{"compound": "CoAl(110)/SrO(110) interface", "method": "ML-r2SCAN+rVV10", "remark": "this method failed a lab check", "work of separation [J/m²]": 1.49}
{"compound": "Al₃Sc(111)/B-terminated ScB₂(112̄1) interface", "method": "ML-r2SCAN+rVV10", "remark": "this method failed a lab check", "work of separation [J/m²]": 3.20}
{"compound": "Ni(111)/Zr-terminated CaZrO₃(010) interface", "method": "ML-r2SCAN+rVV10", "remark": "this method failed a lab check", "work of separation [J/m²]": 1.64}
{"compound": "Hf(0001)/α-silicon nitride-structured Si₃N₄(101̄0) interface", "method": "ML-r2SCAN+rVV10", "remark": "this method failed a lab check", "work of separation [J/m²]": 3.80}